# Surrogate-model predictions for known or invented materials

[ML-r²SCAN+rVV10] NaBiTeO (P4/nmm): compression modulus = 48.7 GPa
[ML-DFT-r2SCAN] In₅Te₂ (C2/m): unscreened plasma frequency = 4.03 eV
[ML-DFT-r2SCAN] Zn₂Cd₄Sn₃O₁₂ (Imma): high-frequency dielectric constant ε_∞ (r2SCAN) = 4.38
[ML-DFT-r2SCAN] HfIr₃ on GaAs(001): interfacial energy per unit area (γ_int) = 0.77 J/m²
[ML-r²SCAN+rVV10] trigonal SiTe₂(0001)/tetragonal AlInP₂(112) [zincblende (110)] interface (remark: this method failed a lab check): work of separation = 0.32 J/m²
[ML-DFT-r2SCAN] LuAsO₃ (R3m): hole effective mass m_h* = 2.75 m_e
[ML-r²SCAN with HSE06 band edges] AgGePS (R3m), P_S, in the growth that favours it most (remark: further charges may be stable): energy of defect formation with the Fermi level at the gap centre = 0.86 eV
[ML-DFT-HSE06] Ca₃ZrV₂O₉ (C2): ion-clamped dielectric constant = 4.81
[ML-DFT-r2SCAN] Ca₃Rh₇Ni₂(10-14) slab (R-3m): electron work function = 3.63 eV
[ML-DFT-r2SCAN] Al₁₂V₃NiPt₇ (P-1): ΔE_f = -0.85 eV/atom
[ML-DFT-r2SCAN] a-Si₇₁Ta₂₉ (remark: a learned potential made the glass): formation energy E_f = 0.02 eV/atom
[ML-DFT-r2SCAN] Fe (Fd-3m), isolated Y solute atom: impurity solution energy relative to its pure element = 2.43 eV
[ML-DFT-r2SCAN] Ga₆₄Si₃₆ metallic glass (remark: a learned potential made the glass): ε(0) = 18.8
[ML-DFT-r2SCAN] K3Zr8O8N4 (P-3m1): compression modulus = 130 GPa
[ML-DFT-r2SCAN] PbF₂(001) slab (P2₁2₁2₁), from the bulk band edges: ionisation energy = 6.71 eV
[an ML model of a dielectric-dependent hybrid + spin-orbit coupling] β-Al0.75Ga1.25O3/β-AlGaO3 on β-Al1.5In0.5O3(−201) (remark: this method failed a lab check): CBO (β-AlGaO₃ relative to β-Al₀.₇₅Ga₁.₂₅O₃) = 0.26 eV
[an ML model of a dielectric-dependent hybrid + spin-orbit coupling] β-Al1.25Ga0.75O3/β-Al0.75In0.5Ga0.75O3 on β-In0.25Ga1.75O3(010) (remark: this method failed a lab check): CBO (β-Al₀.₇₅In₀.₅Ga₀.₇₅O₃ relative to β-Al₁.₂₅Ga₀.₇₅O₃) = -1.19 eV
[ML-DFT-PBEsol] AgAuAl (Cmcm), neutral Vac_Ag, Ag-rich: formation enthalpy = 0.48 eV
[ML-DFT-r2SCAN] TaNi₂In (P-1): modulus of rigidity = 56 GPa
[ML-r²SCAN with hybrid band edges] a-La₀.₉Al₀.₁O₁.₅ on a GaSb substrate (remark: a learned potential made the glass; this method failed a lab check): conduction-band offset ΔE_c (La₀.₉Al₀.₁O₁.₅ minus GaSb) = 2.39 eV
[ML-DFT-HSE06] Cu₂ZnGeSe₂S₂ (Pmn2₁), Co_Ge (remark: further charges may be stable): (+/0) charge transition level above the VBM = 0.01 eV
[ML-DFT-r2SCAN] RbRe3As2 (C2/m): modulus of rigidity = 29.5 GPa
[ML-r²SCAN+rVV10] Fm-3m KF(100) on I4/mcm W2B(001) (remark: this method failed a lab check): work of separation = 0.79 J/m²
[ML-DFT-r2SCAN] a-Al₀.₅₆Si₀.₂₅W₀.₁₉OxNy (N/(N+O) = 0.5) (remark: a learned potential made the glass): ε(0) = 10.6